Estimates, from a fitted model

Columns: ML-estimated volume per atom [Å³]; ML-estimated room-temperature thermal conductivity [W/(m K)]; ML-estimated enthalpy of formation [eV/atom]; ML-estimated melting point T_m [K]; ML-estimated Debye temperature [K]
AuB2La is 15.80 16 -0.49 1900 331
PrGaPd (Pnma) is 21.0 9 -0.86 1400 206
Rb4Ba7V2Se5S9 is 31.2 0.63 -1.81 1300 182
Rb2Ge4MoO12 is 15.38 1.9 -1.99 1300 370
Lu3GdTe6 is 31.5 0.9 -1.49 1700 185
PbH6N2C4O2 is 10.73 1.5 -0.32 560 249
PbAl2P2O8F2 is 11.74 2.0 -2.86 1400 479
BaK4V2O8 is 17.15 1.4 -2.56 1400 300
Zn4BaS5 is 21.6 1.4 -1.30 1600 305
Mg5Si16Sn10 is 22.2 19 -0.02 880 335
Mg2NiB2O6 is 9.17 6.0 -2.61 1700 716
Na5SP3 is 22.3 1.6 -0.72 1000 332
BiH6C7SN2F is 12.17 1.2 -0.05 580 239
ZnGaBO3F2 is 10.20 4.0 -2.56 1300 481
K2Cu2Ge4H4O13 is 12.69 2.5 -1.60 1100 348
Ca0.9Zn0.1F2 is 13.21 3.8 -4.08 1400 473
LaBa3Ru4O12 (Im-3) is 13.24 1.7 -2.15 1700 398
Na3ErH2N9O5 is 12.23 1.3 -0.75 610 316
Cs3ErSn3H2S10 is 28.0 0.54 -0.99 910 170
SmOs is 21.5 18 -0.18 1900 196
Ca0.85Sr0.15SnB2O6 is 11.06 7.6 -2.69 1800 554
Ba2MnCuTeO3 is 18.40 1.5 -2.11 1500 260
SmAl2S5 is 20.5 1.5 -1.68 1400 356
LiTiZnO6 is 10.17 3.0 -1.82 1100 531